| Compound | Symmetry | Theory | Result |
|---|---|---|---|
| ScPd on top of F-terminated diamond(111) | - | ML-r2SCAN meta-GGA | interfacial energy γ -4.98 J/m^2 |
| Cr(110)/1L-InSe contact | - | ML-r²SCAN+rVV10 | unrelaxed separation energy per unit area 4.02 J/m^2 |
| Na4Al3Si3O12(OH) | R3c | ML-r2SCAN meta-GGA | shear modulus μ 31.0 GPa |
| ordered In0.75Ga0.25P | P-43m, cubic | ML-GW (G₀W₀@r²SCAN) | predicted E_gap 1.64 eV |